Surrogate-model predictions

Task: estimate the ML-r²SCAN+rVV10 result for Fm-3m Ni(100) on Pm-3m Ni3Si(100).
Answer: work of separation 5.9 J m-2

Task: estimate the ML-r²SCAN+rVV10 result for RbAlF4(100) on Rb2PtS2(011).
Answer: work of separation 0.4 J m-2

Q: What does ML-r²SCAN+rVV10 give for ZrN(100) on TaSi2(0001)?
A: The work of separation is 2.4 J m-2.

Q: What does ML-r²SCAN+rVV10 give for HfH2(101) on InOF(011) (remark: this method failed a lab check: work of separation)?
A: The work of separation is 1.7 J m-2.

Q: What does ML-r²SCAN+rVV10 give for F-43m AlSb(110) on Fm-3m NiO(100)?
A: The work of separation is 0.7 J m-2.

Q: What does ML-r²SCAN+rVV10 give for Pnma ThSe2(101) on C2/c SrGa4O7(100)?
A: The work of separation is 1.2 J m-2.

Task: estimate the ML-r²SCAN+rVV10 result for ScTaO4(110) on cubic C(110).
Answer: work of separation 1.4 J m-2

Task: estimate the ML-r²SCAN+rVV10 result for Mo(110) on Si-ended Mo5Si3(110) (W5Si3 structure) (remark: this method has passed no lab check, and failed one on pairs that react).
Answer: work of separation 4.2 J m-2

Task: estimate the ML-r²SCAN+rVV10 result for P63/mmc Cr2AlC(0001) on P63/mmc Ru(10-11).
Answer: work of separation 6.4 J m-2

Task: estimate the ML-r²SCAN+rVV10 result for TiAl3(001) on TiW(111) [bcc (111)].
Answer: work of separation 3.9 J m-2

Task: estimate the ML-r²SCAN+rVV10 result for P63/mmc Lu(0001) on P63/mmc Tl(0001).
Answer: work of separation 2.2 J m-2

Q: What does ML-r²SCAN+rVV10 give for the Pd(001)–Sc-terminated aluminium diboride-structured ScB2(0001) interface (remark: this method has passed no lab check, and failed one on pairs that react)?
A: The work of separation is 5.2 J m-2.

Q: What does ML-r²SCAN+rVV10 give for P63/mmc PtSn(10-10) on Cmcm ZrSi2(021)?
A: The work of separation is 1.9 J m-2.

Q: What does ML-r²SCAN+rVV10 give for the Ag(001)–orthorhombic perovskite-structured SrSnO3(001) interface (remark: this method failed a lab check: a work of adhesion's change between two substrates)?
A: The work of separation is 1.2 J m-2.

Q: What does ML-r²SCAN+rVV10 give for ThGe(100) on Mo3Si(100)?
A: The work of separation is 2.8 J m-2.

Q: What does ML-r²SCAN+rVV10 give for NbB(111) on SrGeO3(11-1) (remark: this method failed a lab check: work of separation)?
A: The work of separation is 1.4 J m-2.

Q: What does ML-r²SCAN+rVV10 give for BiGaO3(100) on CuBS2(101)?
A: The work of separation is 1 J m-2.

Task: estimate the ML-r²SCAN+rVV10 result for I4/mmm BaO2(001) on I4/mmm Li2CN2(101).
Answer: work of separation 0.5 J m-2

Task: estimate the ML-r²SCAN+rVV10 result for cubic CsPbBr3(100) on Sr3Sn2O7(100).
Answer: work of separation 0.9 J m-2

Task: estimate the ML-r²SCAN+rVV10 result for HfH2(101) on V6Si5(010).
Answer: work of separation 3.2 J m-2

Task: estimate the ML-r²SCAN+rVV10 result for LaRh2(100) on ZrSe3(001) (remark: this method failed a lab check: work of separation).
Answer: work of separation 1.8 J m-2

Q: What does ML-r²SCAN+rVV10 give for Nb(110) on KHgF3(110) (remark: this method failed a lab check: work of separation)?
A: The work of separation is 3.7 J m-2.

Q: What does ML-r²SCAN+rVV10 give for Fm-3m LaS(100) on P63/mmc Ti2GaN(0001)?
A: The work of separation is 2.1 J m-2.

Task: estimate the ML-r²SCAN+rVV10 result for Pd3Te2(110) on Ag3Sn(100).
Answer: work of separation 1.6 J m-2

Task: estimate the ML-r²SCAN+rVV10 result for Im-3m Nb(100) on P63/mmc Cr2AlC(0001).
Answer: work of separation 4.5 J m-2

Task: estimate the ML-r²SCAN+rVV10 result for AuSn4(110) on hexagonal La(0001).
Answer: work of separation 2.7 J m-2

Q: What does ML-r²SCAN+rVV10 give for the Zn(0001)–B-terminated aluminium diboride-structured MgB2(10−14) interface (remark: this method has passed no lab check, and failed one on pairs that react)?
A: The work of separation is 1.4 J m-2.

Q: What does ML-r²SCAN+rVV10 give for P-31m Li2ZrF6(10-10) on R-3c TeO3(10-11)?
A: The work of separation is 0.7 J m-2.

Q: What does ML-r²SCAN+rVV10 give for ScAl3(100) on tetragonal PbTiO3(100) (remark: this method failed a lab check: work of separation)?
A: The work of separation is 2.1 J m-2.

Task: estimate the ML-r²SCAN+rVV10 result for MgPd(100) on Zr(0001).
Answer: work of separation 3.8 J m-2

Q: What does ML-r²SCAN+rVV10 give for Zr(10-11) on KAs(010) (remark: this method failed a lab check: work of separation)?
A: The work of separation is 1.5 J m-2.

Task: estimate the ML-r²SCAN+rVV10 result for Bi2TeO6(010) on Ba4Sb2O(001).
Answer: work of separation 1.3 J m-2